Task: estimate the ML-r²SCAN result for a neutral O vacancy defect in Cu2OTi3 in P4_132 (O-rich).
Answer: unrelaxed formation energy E_f 6.3 eV

Q: What does ML-r²SCAN give for Br2MoO6 in F222?
A: The frequency of the highest phonon mode is 944 cm⁻¹.

Task: estimate the ML-r2SCAN with HSE06 band edges result for a substitutional Pt impurity at the W site in lithium ditungstate in P-1 (in the growth that favours it most) (remark: further charges may be stable).
Answer: charge-state 0 formation energy (E_F at the VB maximum) 3.42 eV

Q: What does ML-r2SCAN+rVV10 and PBEsol+U give for CsInMn2Te4 in Pma2?
A: The elastic constant C33 is 37 GPa.

Task: estimate the ML-r2SCAN+U result for GdGeO5Sb in C2/c (at 300 K).
Answer: lattice contribution to the thermal conductivity with 100 nm grains 2.12 W m⁻¹ K⁻¹

Task: estimate the ML-r2SCAN+U shifted to the HSE06 gap result for CoF6HgNi in P4_2nm.
Answer: ordinary refractive index at 589 nm 1.69

Task: estimate the ML-r2SCAN+rVV10 result for STeZn2 in Pca2_1.
Answer: estimated band-gap deformation potential dE_g/d ln V -3.96 eV

Q: What does ML-r2SCAN+rVV10 give for P4/nmm Ba2OTe(001) on P-4m2 AlInAs2(100) [zincblende (110)]?
A: The dipole potential step across the interface is -1.42 eV.